formula; symmetry; functional; bulk elastic modulus [GPa]
ordered Hf0.9375Ti0.0625C; P6_3/mmc, #194; ML-r2SCAN; 243
TaSb; P6_3/mmc, #194; ML-r2SCAN; 137